Formula  Symmetry  Method  Remark  Result
amorphous Al2O3–HfO2 (70.9 mol% Al2O3, 29.1 mol% HfO2)  -  ML-r2SCAN with HSE06's shift  a learned potential made the glass; this method failed a lab check  real part of the refractive index at 633 nm 1.765
FeMnCeB6  Cmcm  ML-r²SCAN  -  ε_2^inter(0.5 eV) 44.6
K2TlFrF6  R3  ML-HSE06  -  predicted direct band gap with SOC 5.48 eV
Bi5O7  C2/m  ML-r²SCAN  -  ε_2^inter(1 eV) 3.11
Sn2Lu6SbTe3  C2/m  ML-r2SCAN+rVV10  -  smallest eigenvalue of the unscreened plasma frequency tensor 3.13 eV
TiCu12Al3  R-3m  ML-r²SCAN  -  incompressibility K 151 GPa
Li16TbTi3O15  P21  ML-r2SCAN shifted to the HSE06 gap  -  maximum theoretical PV efficiency for a 0.5-micrometer-thick absorber (direct absorption only) 18.7 %
film of CdF2 (111) on SrS (100), fit 2  -  ML-r2SCAN+rVV10  -  interfacial dipole energy 0.87 eV
CrSc3S6  R-3  ML-r2SCAN+U  -  highest LO phonon frequency at Γ 390 cm⁻¹
ZnPm4S3  I4/mmm  ML-r2SCAN+rVV10  -  ρ 6.26 g/cc
RuCaCrV  F-43m  ML-r²SCAN  -  ε_2^inter(0.5 eV) 42.5
Rb6MgCuLa2  P4mm  ML-r²SCAN  -  ε_2^inter(1.25 eV) 15.1
CoNi2MgB  P4/mmm  ML-r²SCAN  -  elastic stiffness constant C13 77 GPa
BaOCNI  Pnma  ML-r2SCAN shifted to the HSE06 gap  -  refractive index in the long-wavelength limit 1.85
Sn4Mg  Pmna  ML-r2SCAN+rVV10  -  ε_2^inter(0.75 eV) 99
Ni5OF8  P-1  ML-r²SCAN  -  cohesive energy of the solid 4.40 eV per atom